Machine-learning estimates, not calculations

Compound & Case & Theory & Migration barrier [eV] \\
\hline
4H-SiC & Cu_C–V_C complex carrying total charge -2 & surrogate HSE06 & 3.84 \\